Mg$_{3}$P$_{2}$O$_{8}$-III, (01-1)-oriented surface, from the bulk band edges; ML-HSE; ionization potential: 8.5 eV
yttrium molybdenum oxide Y$_{2}$Mo$_{4}$O$_{15}$ in P2$_{1}$/c, Tc dopant on a Mo site; ML-r2SCAN with HSE06 band edges (remark: further charges may be stable); transition level above valence band (+1/0): 2.8 eV
As$_{4}$GaS$_{2}$ in Cmcm, (012)-oriented surface; ML-r²SCAN; work function: 5.1 eV
film of monoclinic Y$_{2}$GeO$_{5}$(10-1) on hexagonal SrPd$_{5}$(10-10); ML-r2SCAN+rVV10 (remark: this method failed a lab check); work of separation: 1.5 J/m²
amorphous Ge25Se72S3; ML-r2SCAN+rVV10 (remark: a learned potential made the glass); formation energy: -0.1 eV/atom
PdHf$_{8}$Ge$_{4}$Ag$_{8}$ in P3m1, (11-20)-oriented surface; ML-r²SCAN; adsorption energy of F by r2SCAN: -2.7 eV
Ba3Sb2P4 in Cc; ML-HSE; electronic permittivity: 9
Ir in Fm-3m, dilute Zr solute; ML-r²SCAN; heat of solution from its element: -2.3 eV